Estimates, from a fitted model

Columns: ML-estimated average atomic volume [Å³]; ML-estimated ΔH_f [eV/atom]; ML-estimated room-temperature thermal conductivity [W m⁻¹ K⁻¹]
KFeSeO4F = 14.83 -1.67 2.19
GaReH8I6N3 = 21.1 -0.46 1.22
NaTi2MnO6 = 10.79 -2.83 2.79
VNH3C4O4 = 11.01 -0.82 2.33
AgTlAsSe<sub>3</sub> = 26.0 -0.19 0.315
Mn<sub>2</sub>Si<sub>2</sub>Rh = 13.23 -0.49 10.8
ZnFeH<sub>6</sub>C<sub>5</sub>N<sub>3</sub>O = 11.66 -0.23 2.14
CoH6Ba6N4 (Pbcn) = 18.92 -0.72 1.24